Neural-network predictions for real and hypothetical materials (not first-principles results).

ML-r²SCAN run on glassy Ti0.37Ta0.28Bi0.18Zr0.17O2.05 (remark: a learned potential made the glass) finished: static dielectric constant = 25.5
ML-r²SCAN run on glassy Te0.6Zn0.27Se0.13 (remark: a learned potential made the glass) finished: static dielectric constant = 22.9
ML-r²SCAN run on glassy Al0.8Ti0.2O1.6 (remark: a learned potential made the glass) finished: static dielectric constant = 11.5
ML-r²SCAN run on glassy Te0.54Ga0.22Al0.17In0.07O1.77 (remark: a learned potential made the glass) finished: static dielectric constant = 14.4